At the ML-r2SCAN+rVV10 level, amorphous Co52Ta30Si18 oxide (remark: a learned potential made the glass) shows a Young's modulus E of 84 GPa.

According to ML-DFT (r2SCAN), LiCu3Ni12(111) in Im-3m, cubic has a specific surface energy of 1.91 J/m2.

At the ML-r2SCAN+rVV10 level, a neutral F vacancy in Sr2Ag3Sb5F20 in C2/m (F-rich) shows an energy of formation of 4.25 eV.

At the ML-DFT (r2SCAN) level, the (111) surface of Ag2S2O7 in P-1 (from the bulk band edges) shows an ionization energy of 6.99 eV.

According to ML-DFT (r2SCAN), Ta15.8Si12.3Sc7O45.4N19.5 glass (remark: a learned potential made the glass) has an estimated band gap E_g including band-tail states of 2.72 eV.

At the ML-DFT (PBEsol) level, La2MgSi2S2(10-17) in R-3m, rhombohedral shows a work function φ of 3.22 eV.

At the ML-r2SCAN+rVV10 level, monolayer GeS on Ag(111) shows a work per unit area to rigidly separate the interface of 0.81 J/m2.

At the ML-r2SCAN+rVV10 with HSE06 band edges level, Sn on In's site in Ba4In2Te2Se5 in P4/mbm (remark: further charges may be stable) shows a (+1/0) defect level above the top of the valence band of 1.49 eV.

According to ML-r2SCAN+rVV10 with HSE06 band edges, a film of fcc Rh(110) on 4H SiC(0001)A (remark: this method failed a lab check) has an n-type barrier height of 1.80 eV.

According to ML-HSE06, on the structure from r2SCAN+U, Cr(BF4)F2 in P2/c has a high-frequency dielectric constant of 2.15.

According to an ML model of a learned potential, germanium-silicon-antimony-sulfur glass (22 at.% Ge, 11 at.% Si, 26 at.% Sb and 41 at.% S) has a specific mass of 3.75 g/cm^3.

At the ML-DFT (r2SCAN) level, Ba3MoO5 in Pnma, orthorhombic shows an estimated band gap of 0.44 eV.

At the ML-DFT (r2SCAN) level, a neutral vacant titanium site (Va_{Ti}) in Ti5VCo6 in Immm, orthorhombic (Ti-rich) shows an energy of formation of 2.70 eV.

According to ML-r2SCAN+U, Sr13Bi6O4 in P4mm (remark: without LO-TO splitting) has an ω_max(Γ) of 351 cm-1.

According to ML-r2SCAN+rVV10, C6H4N2O7U(11-1) in C2, monoclinic (from the bulk band edges) has an ionization energy of 7.54 eV.

According to ML-r2SCAN with HSE06 band edges, a lithium substitutional on calcium (Li_{Ca}) in CaH2P2O7 in C2/c, monoclinic (remark: further charges may be stable) has a (0/−1) defect level above the top of the valence band of 2.46 eV.

According to ML-DFT (r2SCAN), Zr12Zn2Co3Sb6Pd in I23, cubic has a plasma frequency of 1.67 eV.

According to ML-hybrid DFT (HSE06), Cs4Te3 in Cmcm, orthorhombic has an estimated band gap of 1.70 eV.

At the ML-r2SCAN+rVV10 level, In2S3(110) in I41/amd, tetragonal shows a specific surface energy of 0.46 J/m2.

According to ML-r2SCAN+D3, amorphous As24Si13S63 (remark: a learned potential made the glass) has an energy of formation per atom of -0.29 eV/atom.

At the ML-r2SCAN+rVV10 level, Ta18.7Ba6.2P6.2O68.8 glass (remark: a learned potential made the glass) shows a gravimetric density of 6.22 g/cm^3.

At the ML-r2SCAN, quasi-harmonic to first order level, Li3Gd2Si3Ag3 in Cmcm, orthorhombic shows a mean linear thermal expansion coefficient at 300 K from r2SCAN of 16.8 10⁻⁶/K.

At the ML-DFT (r2SCAN) level, Si22.4La13.1O64.5 glass (remark: a learned potential made the glass) shows an energy of formation per atom of -3.24 eV/atom.

At the ML-hybrid DFT (HSE06) level, C14H16Ag2F6N6O8Se2(20-1) in C2/m, monoclinic (from the bulk band edges) shows an ionization energy of 6.10 eV.